# Output of a DFT surrogate for known or invented materials

ML-r2SCAN+rVV10 with HSE06 band edges run on TiN(001)/BeAl2O4(101) interface finished: Schottky barrier Φn = 3.65 eV
ML-DFT (r2SCAN) run on Cs2RbYb2C4ClO15 (space group C2/c, no. 15) finished: modulus of rigidity = 18.1 GPa
ML-r2SCAN+rVV10 run on Na(100) deposited on Au(111) (remark: this method failed a lab check) finished: work of interfacial separation = 1.58 J m⁻²
ML-DFT (r2SCAN) run on chromium in gold at 600 K finished: ΔG_seg (bulk → GB) = -0.10 eV